Predictions of a model fitted to DFT for possibly hypothetical materials:

Mg2Zn3GeO6 [Cmmm]
functional: ML-DFT (r2SCAN)
shear elastic modulus: 72 GPa

amorphous Al48Li39Si13 oxide
functional: ML-r2SCAN+rVV10
remark: a learned potential made the glass
Young's modulus (Y): 101 GPa